Output of a DFT surrogate for known or invented materials:

At the ML-DD-RSH-CAM level, a V_{In} center in AuInS2 (space group #13) (remark: further charges may be stable) shows a transition level above valence band (0/-1) of 0.36 eV.

At the ML-DD-RSH-CAM level, N on Al's site in Ra3AlN3 (space group P21/c) (remark: further charges may be stable) shows a transition level above valence band (0/-1) of 1.82 eV.

According to ML-DD-RSH-CAM, a S_{Tl} center in PbS4ThTl2 (space group #10) (remark: further charges may be stable) has a transition level above valence band (0/-1) of 0.09 eV.

At the ML-r²SCAN+rVV10 with HSE06 band edges level, a V_{Hg} center in As4HgIn4S (space group #160) (remark: further charges may be stable) shows a transition level above valence band (0/-1) of 0.05 eV.

According to ML-r²SCAN with HSE06 band edges, an O_{F} center in hexagonal tungsten bronze-type aluminium fluoride (remark: further charges may be stable) has a transition level above valence band (0/-1) of 5.24 eV.

At the ML-r²SCAN+rVV10 with HSE06 band edges level, a B_{Si} center in As4Mg2SiSn (space group #82) (remark: further charges may be stable) shows a transition level above valence band (0/-1) of 0.12 eV.

According to ML-r²SCAN+rVV10 with HSE06 band edges, Se vacancy in Se3S (space group P3121) (remark: further charges may be stable) has a transition level above valence band (0/-1) of 0.97 eV.

According to ML-hybrid DFT (HSE06), a Li_{Zn} center in AsBaFZn (space group #129) (remark: further charges may be stable) has a transition level above valence band (0/-1) of 0.04 eV.

According to ML-hybrid DFT (HSE06), a Li_{Mg} center in BaMgO8Si2Sr2 (space group #164) (remark: further charges may be stable) has a transition level above valence band (0/-1) of 0.65 eV.

At the ML-r²SCAN+rVV10 with HSE06 band edges level, Ni on Ag's site in BaAgTeF (space group P4/nmm) (remark: further charges may be stable) shows a transition level above valence band (0/-1) of 1.81 eV.

At the ML-r²SCAN+rVV10 with HSE06 band edges level, a Mg_{As} center in As2BK3 (space group #15) (remark: further charges may be stable) shows a transition level above valence band (0/-1) of 1.47 eV.

At the ML-hybrid DFT (HSE06) level, interstitial O in Er2B2O5Cl2 (space group Pbam) (remark: further charges may be stable; 4f levels left out) shows a transition level above valence band (0/-1) of 2.53 eV.

At the ML-hybrid DFT (HSE06) level, a V_{Sr} center in AlCuSe4Sr2 (space group #121) (remark: further charges may be stable) shows a transition level above valence band (0/-1) of 0.25 eV.

According to ML-r²SCAN with HSE06 band edges, a Ru_{Al} center in aluminium sulfide (space group #141) (remark: further charges may be stable) has a transition level above valence band (0/-1) of 1.94 eV.

According to ML-r²SCAN+rVV10 with HSE06 band edges, As on Te's site in ScSiTe3 (space group P-31m) (remark: further charges may be stable) has a transition level above valence band (0/-1) of 0.18 eV.

At the ML-hybrid DFT (HSE06) level, a Hf_{La} center in Ca2LaNbO6 (space group #7) (remark: further charges may be stable) shows a transition level above valence band (0/-1) of 4.87 eV.

According to ML-r²SCAN with HSE06 band edges, Ge on Sb's site in Sr3Ga3SbSi2O14 (space group P321) (remark: further charges may be stable) has a transition level above valence band (0/-1) of 1.82 eV.

At the ML-r²SCAN+rVV10 with HSE06 band edges level, a S_{F} center in C15H13F (space group #9) (remark: further charges may be stable) shows a transition level above valence band (0/-1) of 2.49 eV.

According to ML-hybrid DFT (HSE06), a P_{O} center in Ba2O3Zn (space group #15) (remark: further charges may be stable) has a transition level above valence band (0/-1) of 2.20 eV.

At the ML-r²SCAN with HSE06 band edges level, a V_{Ga} center in BBaF2GaO3 (space group #176) (remark: further charges may be stable) shows a transition level above valence band (0/-1) of 2.07 eV.

According to ML-r²SCAN with HSE06 band edges, a V_{N} center in zinc silicon nitride (space group #122) (remark: further charges may be stable) has a transition level above valence band (0/-1) of 3.99 eV.

At the ML-hybrid DFT (HSE06) level, Ca vacancy in NaCaP (space group P-62m) (remark: further charges may be stable) shows a transition level above valence band (0/-1) of 0.18 eV.

At the ML-hybrid DFT (HSE06) level, interstitial H in NH4MnBr3 (space group P63) (remark: further charges may be stable) shows a transition level above valence band (0/-1) of 2.88 eV.

According to ML-r²SCAN+rVV10 with HSE06 band edges, a Te_{As} center in indium arsenide (space group #216) (remark: further charges may be stable) has a transition level above valence band (0/-1) of 0.99 eV.